Estimates from a network trained on simulations for known or invented materials (not first-principles results):

1. cubic KSi13 (#226): ML-r2SCAN imaginary part of the interband dielectric function at 0.75 eV 15.6
2. tetragonal AgGaAu5 (#123): ML-r2SCAN imaginary part of the interband dielectric function at 0.75 eV 52
3. Y3ErCrCo6B6 (P-6m2): ML-r2SCAN imaginary part of the interband dielectric function at 0.75 eV 39.6
4. orthorhombic In3Ni2La3 (#63): ML-r2SCAN imaginary part of the interband dielectric function at 0.75 eV 44.0
5. orthorhombic AlSc2Ag3 (#59): ML-r2SCAN imaginary part of the interband dielectric function at 0.75 eV 46.4
6. orthorhombic Zr3Ge2Pd4Ru (#71): ML-r2SCAN imaginary part of the interband dielectric function at 0.75 eV 31.8
7. tetragonal Ga2AlMnSr (#119): ML-r2SCAN imaginary part of the interband dielectric function at 0.75 eV 24.9
8. Mg2FePd5 (P31m): ML-r2SCAN imaginary part of the interband dielectric function at 0.75 eV 57
9. tetragonal Rh4AuPd (#123): ML-r2SCAN imaginary part of the interband dielectric function at 0.75 eV 106
10. ScNb2Ge6 (C222): ML-r2SCAN imaginary part of the interband dielectric function at 0.75 eV 32.0
11. hexagonal Sn2Cu3La (#183): ML-r2SCAN imaginary part of the interband dielectric function at 0.75 eV 41.7
12. orthorhombic CoNbHf (#62): ML-r2SCAN imaginary part of the interband dielectric function at 0.75 eV 51.0